These calculated values have been blurred a little, so none is exact.

The approximate DFT-HSE06 result for the metastable acceptor level (0/-) below E$_{c}$ of a pair made of a Zr atom occupying a La lattice site and a vacant La site in A-type lanthanum oxide (remark: the host may rearrange around Zr_La–v_La(0)) is 2.82 eV.
The short answer is that the approximate r²SCAN with HSE06 band edges barrier height Φ$_{Bp}$ for GaAs(110) contacted by Sc$_{2}$Sb (remark: this method failed its lab check) is 0.24 eV.
Approximate DFT-HSE06 migration barrier along [1 0 0] for Cu$_{\mathrm{i}}$ migration in ordered ferroelectric Hf$_{0.5}$Zr$_{0.5}$O$_{2}$ (Pc, No. 7, +1 charge state): 1.23 eV.
Q: What is the approximate DFT-HSE06 metastable triple donor level (3+/2+) below E$_{c}$ for Sn on In's site next to a vacancy of O in bixbyite In2O3 (Ia-3)? A: about 0.47 eV.
Evaluating the barrier height for electrons going from Hg$_{0.125}$Mg$_{0.875}$Se to ZnSe$_{0.25}$Te$_{0.75}$ for the Hg$_{x}$Mg$_{1-x}$Se (x = 0.125)–ZnSe$_{1-x}$Te$_{x}$ (x = 0.75) heterointerface grown on MgS$_{0.0625}$Se$_{0.9375}$(001) with approximate HSE06 + SOC gives about 0.81 eV.
The table lists the approximate r²SCAN+rVV10 with HSE06 band edges barrier height for electrons going from Cu$_{2}$HgSiTe$_{4}$ to MgTe$_{2}$ for the cubic MgTe$_{2}$(100)/tetragonal Cu$_{2}$HgSiTe$_{4}$(110) heterojunction as about 0.59 eV.
The binding energy for Ga$_{\mathrm{Cd}}^{•}$ + H$_{\mathrm{i}}^{•}$ → (Ga$_{\mathrm{Cd}}$–H$_{\mathrm{i}}$)$^{••}$ (energy cost of separating the pair) that approximate DFT-HSE06 assigns to a pair made of a Ga atom occupying a Cd lattice site and a H interstitial in zincblende cadmium telluride is about -0.07 eV.
Approximate DFT-HSE06 | a vacant Al site in cubic aluminum arsenide (remark: v_Al can rearrange into a lower defect) | acceptor level (0/-) above E$_{v}$ | 1.1 eV
If approximate r²SCAN+rVV10 with HSE06 band edges is used for the stannite Ag$_{2}$ZnSnS$_{4}$(103)/monoclinic TiS$_{3}$(101) heterojunction, the resulting barrier height for electrons going from TiS$_{3}$ to Ag$_{2}$ZnSnS$_{4}$ is 0.14 eV.
